Predictions of a model fitted to DFT for known or invented materials (not simulated directly)

[ML-r2SCAN+U] monoclinic Cr₄Bi₃SbAs₆Se₂O₃₂ (P2₁/c): formation energy from the elements = -1.6 eV per atom
[ML-DFT (r2SCAN)] tetragonal Nb₂In (P4₂/mnm): formation energy from the elements = -0.1 eV per atom
[ML-r2SCAN+rVV10] hexagonal CsSb₄O₆I (P6/mmm): formation energy from the elements = -1.5 eV per atom
[ML-DFT (r2SCAN)] monoclinic Hf₆TiAl₄N₁₁ (Pm): formation energy from the elements = -1.7 eV per atom